Surrogate-model predictions

1. cubic Ir(111)/AuCu3-type TmIn₃(110) interface: surrogate r2SCAN+rVV10 work of separation 3.43 J/m²
2. tetragonal CuAl₂(101)/tetragonal Y₂BiO₂(103) interface: surrogate r2SCAN+rVV10 work of separation 1.39 J/m²
3. tetragonal K₂PtCl₄(001)/rhombohedral AlF₃(01-12) interface: surrogate r2SCAN+rVV10 work of separation 0.2 J/m²
4. cubic Ca(110)/cubic LiZn(100) interface: surrogate r2SCAN+rVV10 work of separation 1.23 J/m²
5. Th3P4-type Th₃Sb₄(110)/cubic ScPtSb(110) interface: surrogate r2SCAN+rVV10 work of separation 1.78 J/m²
6. orthorhombic Ag₃Sn(100)/hexagonal MoC(10-10) interface: surrogate r2SCAN+rVV10 work of separation 2.17 J/m²
7. P42/mnm MoO2(101) on Pna21 BeSiN2(100): surrogate r2SCAN+rVV10 (remark: this method failed a lab check: work of separation) work of separation 3.05 J/m²
8. Pm-3m HoMg(110) on F-43m ScPtSb(110): surrogate r2SCAN+rVV10 (remark: this method failed a lab check: work of separation) work of separation 2.35 J/m²
9. Cmcm NiB(010) on Fm-3m Pt(111): surrogate r2SCAN+rVV10 work of separation 3.51 J/m²
10. hexagonal TiB₂(0001)/pyrite-type CuS₂(110) interface: surrogate r2SCAN+rVV10 work of separation 5.19 J/m²
11. P6/mmm NbAu2(11-20) on Fm-3m CaSe(100): surrogate r2SCAN+rVV10 (remark: this method failed a lab check: work of separation) work of separation 1.3 J/m²
12. I4/mmm Ba2HfS4(001) on F-43m BAs(100): surrogate r2SCAN+rVV10 work of separation 0.91 J/m²
13. fcc Rh(100)/hexagonal Nb₄AlC₃(0001) interface: surrogate r2SCAN+rVV10 work of separation 6.15 J/m²
14. cubic MgAg(111)/β-Mg₂V₂O₇(001) interface: surrogate r2SCAN+rVV10 (remark: this method failed a lab check: work of separation) work of separation 1.1 J/m²
15. tetragonal NbAs(001)/anti-ThCr2Si2-type Gd₂BiO₂(101) interface: surrogate r2SCAN+rVV10 work of separation 2.3 J/m²
16. Ir(111) on C-ended Ti3AlC(001) (antiperovskite structure): surrogate r2SCAN+rVV10 (remark: this method has passed no lab check, and failed one on pairs that react) work of separation 4.6 J/m²